Estimated by a model fitted to DFT

surrogate r2SCAN+rVV10 gives I-42d CuGaS2(101) on I-42d ZnGeP2(101) an interface separation energy of 0.98 J/m2.
surrogate r2SCAN+rVV10 gives Sr$_{4}$As$_{2}$O(001) with an Ag$_{2}$BaSnS$_{4}$(001) overlayer an interface separation energy of 0.83 J/m2.
surrogate r2SCAN+rVV10 predicts that Pm-3m AuZn(100) on P63/mmc V2AlC(10-10) has an interface separation energy of 2.2 J/m2.
surrogate r2SCAN+rVV10 predicts that P63/mcm Ti5Si3(0001) on P-3m1 Er2O2Se(0001) (remark: this method failed a lab check: work of separation) has an interface separation energy of 2 J/m2.